Values estimated by a neural network for known or invented materials (not calculations)

When a neutral copper vacancy defect in Nb2RhCu (P4/mmm, No. 123) (Cu-rich) is calculated with ML-DFT-r2SCAN, the formation enthalpy is 1.7 eV.

When Mn2NiRh (Pmma, No. 51) is calculated with ML-DFT-HSE06, the estimated energy band gap is 0.0 eV.

When a neutral gallium vacancy defect in GaRu3 (P-6m2, No. 187) (Ga-rich) is calculated with ML-DFT-r2SCAN, the formation enthalpy is 2.1 eV.

We ran ML-DFT-r2SCAN on the Ag–Ca antisite pair in CaLaAg2 (P4/mmm, No. 123) (charge: 0) and found that its total energy change on exchanging the positions of two nearby atoms is 1.2 eV.

When amorphous Ti0.8Zn0.2O1.8 on GaN is calculated with ML-r2SCAN with hybrid band edges (remark: a learned potential made the glass; this method failed a lab check), the conduction-band offset (Ti0.8Zn0.2O1.8 minus GaN) is 0.8 eV.

When the (301) surface of Na4UN2O10 (C222, No. 21) is calculated with ML-DFT-r2SCAN, the γ_surf is 0.3 J m-2.

When YNd3Se3 (P-31m, No. 162) is calculated with ML-DFT-r2SCAN (remark: without LO-TO splitting), the top zone-centre optical mode is 192 cm⁻¹.

When the (0001) surface of Pt7CrN16 (R-3, No. 148) is calculated with ML-DFT-r2SCAN, the γ_surf is 1.8 J m-2.